Estimates from a network trained on simulations for materials that may not exist (not first-principles results)

With ML-r2SCAN, we obtain for V2AlC in contact with InAlAs2 (001) an interface energy of 0.9 J/m².

Calculations on hexagonal Pm-Au-Hg compound PmAuHg [P6_3/mmc] with ML-r2SCAN yield a formation energy of -0.7 eV per atom.

Calculations on the (10-4) surface of Ca9Bi2Te6 [P21/c] with ML-r2SCAN+rVV10 yield a surface energy of 0.5 J/m².

Calculations on tetragonal Sc2CuB3O6 [I-42d] with ML-r2SCAN yield a bulk modulus of 178 GPa.